Properties predicted by machine learning for known or invented materials.

CaPt₄Ag₆ (#99) by ML-r²SCAN => plasma frequency 4.72 eV
Hf3Ni2Pt2As4 (R-3m) by ML-r²SCAN => plasma frequency 2.01 eV
Sr₄Sc₂Ga₂P₅O (#160) by ML-r²SCAN+rVV10 => plasma frequency 2.09 eV
YNiRhZn₂ (#119) by ML-r²SCAN => plasma frequency 3.63 eV